Calculated results with some random noise added

According to approximate HSE, Si on Hf's site next to W on Hf's site in monoclinic HfO2 [P21/c] has a transition level above valence band (+3/+2) of 0.16 eV. At the approximate HSE level, Mn on Ga's site in wurtzite GaN [P63mc] shows a transition level above valence band (+1/0) of 0.91 eV.